At the ML-r²SCAN level, Er3Si5 on top of c-BN(001) shows an interfacial energy γ of 2.86 J/m^2.
According to ML-r²SCAN, Ca5Ge3 on AlN(0001) has an interfacial energy γ of 1.55 J/m^2.
At the ML-r²SCAN level, TaNi2 on InGaP2(110) shows an interfacial energy γ of 0.67 J/m^2.
According to ML-r²SCAN, ZrPd3 on top of SiGe(110) has an interfacial energy γ of 0.79 J/m^2.